Estimates for ideal, clean interfaces

At the ML-estimated r²SCAN+rVV10 level, cubic HoTe(100)/tetragonal TaTe4(100) shows a work of separation of 0.74 J/m².

At the ML-estimated r²SCAN+rVV10 level, cubic TaIr3(100)/tetragonal ZnSnP2(100) (remark: this method failed a lab check: work of separation) shows a work of separation of 3.51 J/m².